Estimated by a model fitted to DFT

ML-estimated HSE06 predicts that the Al_Si-Co_i complex in 4H-SiC has a binding energy (positive if they attract) (between neutral defects) of 3.14 eV.
ML-predicted HSE06 gives the Se-on-O substitution next to a single Al atom replacing Si in α-quartz SiO2 (space group P3221) a binding energy of the complex formed via Al_Si(+1) + Se_O(+2) → Al_Si–Se_O(+3) of 3.95 eV.
estimated HSE06 predicts that a complex of a Sn_Hf substitution and a Be_i interstitial in polar orthorhombic HfO2 (space group Pca21) has a binding energy in the neutral charge state of 0.85 eV.